Surrogate-model predictions

ML-predicted HSE06 gives interstitial Cu beside Ta substituting for Hf in monoclinic HfO2 (remark: shallow levels aren't counted) a ε(+2/+1) referenced to the valence band edge of 4.17 eV. ML-HSE06 predicts that the nearest-neighbour pair of a single Sb atom replacing C and B at a site normally held by C in 4H-SiC (P63mc) has a binding energy (positive if they attract) (Fermi level at mid-gap) of 0.63 eV. ML-predicted HSE06 predicts that a vacancy on the Al sublattice with the P-on-O substitution as its nearest neighbour in theta-Al2O3 (remark: shallow levels aren't counted) has an energy of the +4/+3 transition below the conduction band bottom of 5.2 eV.